{"compound": "HoPdBi", "space_group": "F-43m", "system": "interstitial H", "method": "ML-r²SCAN with HSE06 band edges", "remark": "further charges may be stable; 4f levels left out", "trap level E_t − E_v (1−/0) [eV]": 0.00}
{"compound": "trigonal MgCdTe2", "space_group": "No. 156", "system": "Ni replacing Cd", "method": "ML-r²SCAN+rVV10 with HSE06 band edges", "remark": "further charges may be stable", "trap level E_t − E_v (1−/0) [eV]": 1.42}